Rough figures, taken from calculations and perturbed at random

approximate HSE06 gives a F dopant on an O site neighboring a H interstitial in theta-alumina (C2/m) a binding energy (positive if they attract) (F_O(+1) + H_i(+1) → F_O–H_i(+2)) of -0.51 eV. approximate HSE06 gives a Mo dopant on a W site neighboring a P dopant on a Se site in 2H-tungsten diselenide (P6₃/mmc) a binding energy (positive if they attract) (Mo_W(0) + P_Se(0) → Mo_W–P_Se(0)) of 0.24 eV. approximate HSE06 gives a S dopant on an O site neighboring a N interstitial in baddeleyite-type hafnium oxide (remark: S_O–N_i(-3) may not be converged; S_O–N_i can rearrange into a lower defect; N_i(-3) can rearrange into a lower defect; the host may rearrange around N_i(-3); N_i can rearrange into a lower defect; a level of S_O–N_i may be missing) a binding energy (positive if they attract) (Fermi level at the conduction band's bottom) of 0.62 eV. approximate HSE06 gives interstitial F next to interstitial F in 4H-SiC (P63mc) a binding energy (positive if they attract) (between neutral defects) of 3.48 eV. approximate HSE06 predicts that Be on Al's site next to Zr on Al's site in wurtzite AlN (P63mc) has a binding energy (positive if they attract) (Be_Al(-1) + Zr_Al(0) → Be_Al–Zr_Al(-1)) of 0.51 eV. approximate r2SCAN predicts that interstitial Zn diffusion in zirconia (P2₁/c) (monoclinic, net charge 0) has a migration barrier (at least along [0 1 0]) of 2.69 eV. approximate HSE06 predicts that a Ca dopant on a Ga site neighboring a Li dopant on a Ga site in monoclinic gallium oxide has a binding energy (positive if they attract) (Ca_Ga(-1) + Li_Ga(+1) → Ca_Ga–Li_Ga(0)) of 1.87 eV. approximate HSE06 gives an As dopant on a N site neighboring a Sn dopant on a Ga site in gallium nitride a binding energy (positive if they attract) (Fermi level at the valence band's top) of -0.34 eV.